# Predictions of a model fitted to DFT for known or invented materials (not calculations)

Calculations on Ba0.5Sr0.5HfO3/Ba0.5Pb0.5HfO3 on PbSnO3(001) with an ML model of a dielectric-dependent hybrid with spin–orbit coupling (remark: this method failed a lab check) yield a valence-band offset (Ba0.5Sr0.5HfO3 minus Ba0.5Pb0.5HfO3) of -0.90 eV.

With ML-r2SCAN, we obtain for a largely disordered Ca/amorphous Al2O3 gate stack, with 2 O/nm² at the interface (remark: a learned potential made the glass) a W_sep (unrelaxed) of 3.14 J/m2.

With ML-r²SCAN+rVV10, we obtain for Mg(0001)/RbLuSe2(10-14) (remark: this method failed a lab check) a work of separation (WoS) of 0.45 J/m2.

Calculations on Ba3B17O4 (space group Pmn21) with ML-r²SCAN+D4 yield a rigidity modulus of 125 GPa.

Calculations on Sr3CaSb2S (space group Immm, No. 71) with ML-r²SCAN+rVV10 yield an electron band mass of 0.34 m_e.

With ML-r²SCAN+rVV10, we obtain for Sc(0001) bonded to MgWO4(010) (wolframite structure) (remark: this method failed a lab check) an interfacial cleavage energy of 2.40 J/m2.

With ML-r2SCAN, we obtain for the (041) surface of Sr2HfO4 (space group Pbam) a surface energy γ of 0.96 J/m2.

Calculations on Ac2Ho2Mn2CdPbO12 (space group P2/m, No. 10) with ML-r²SCAN+U yield an electron band mass of 1.12 m_e.

Calculations on ZrH in contact with diamond(001) with ML-r²SCAN with HSE06 band edges (remark: this method failed a lab check) yield an n-type SBH of 4.09 eV.

With ML-r²SCAN+rVV10, we obtain for AlGa2AgP2Se2 (space group P212121) a κ_L (avg., isotopically pure, 300 K, r2SCAN-BTE) of 2.11 W m-1 K-1.

With ML-r²SCAN+rVV10 with HSE06 band edges, we obtain for single-layer GeS supported on PtTe (remark: this method failed a lab check) an n-type SBH of 1.56 eV.

Calculations on CoRu on amorphous SiO2 with ML-r2SCAN (remark: a learned potential made the glass; this method failed a lab check) yield an EWF of 4.39 eV.